Estimates from a network trained on simulations for known or invented materials (not simulated directly).

When Sr3BiV3O12 in C2/m is calculated with ML-hybrid DFT (HSE06), the predicted energy band gap is 4.29 eV.
We ran ML-hybrid DFT (HSE06) on Y8HoSe4S5I in C2/m (remark: 4f levels left out) and found that its predicted energy band gap is 0.00 eV.
When Na3Li3Fe2SiB9 in P-3m1 is calculated with ML-HSE06+D3, the predicted energy band gap is 0.04 eV.
We ran ML-hybrid DFT (HSE06) on MgCoCrO₄ in Imma and found that its predicted energy band gap is 3.52 eV.
We ran ML-hybrid DFT (HSE06) on rubidium tetrafluoroaluminate (RbAlF₄) in Pmmn and found that its predicted energy band gap is 9.42 eV.
When PtInZrS₃ in P2₁/m is calculated with ML-hybrid DFT (HSE06), the predicted energy band gap is 0.00 eV.
We ran ML-HSEsol on Ag₁₆Ga₇Al₈BSe₃₂ in I4̄ and found that its predicted energy band gap is 1.88 eV.
When Ge6H10N8O8Zn3 in P21/c is calculated with ML-hybrid DFT (HSE06), the predicted energy band gap is 4.38 eV.
We ran ML-hybrid DFT (HSE06) on Rb₂CuP in Cmcm and found that its predicted energy band gap is 1.76 eV.
When LaAl₃Te₆ in P4/ncc is calculated with ML-hybrid DFT (HSE06), the predicted energy band gap is 1.99 eV.
We ran ML-hybrid DFT (HSE06) on RbNiNpSe₃ in P2₁/m and found that its predicted energy band gap is 0.19 eV.
We ran ML-hybrid DFT (HSE06) on Rb₂Sr₂CdGeSe₇ in P2/m and found that its predicted energy band gap is 2.16 eV.
When Os2TiGe in Fm-3m is calculated with ML-hybrid DFT (HSE06), the predicted energy band gap is 0.65 eV.
When Rb₂MgTa₂O₇ in C2/c is calculated with ML-hybrid DFT (HSE06), the predicted energy band gap is 5.37 eV.
We ran ML-hybrid DFT (HSE06) on Li₄HfS₄ in Pnma and found that its predicted energy band gap is 4.26 eV.
We ran ML-hybrid DFT (HSE06) on CsNa2Y2VS7 in I-42m and found that its predicted energy band gap is 2.00 eV.